A fitted model's guesses for possibly hypothetical materials:

compound & space group & case & method & remark & result \\
\hline
ordered GaAs$_{0.5}$P$_{0.5}$ & R3m & phosphorus-on-gallium antisite ($\mathrm{P_{Ga}}$), in the growth that favours it most & ML-r2SCAN with HSE06 band edges & further charges may be stable & formation energy with Fermi level in mid gap 2.18 eV \\
C$_6$H$_6$NNaO$_3$S & P2$_1$/c & at 300 K & ML-r2SCAN & - & isotopically pure lattice thermal conductivity 1.32 W/(m K) \\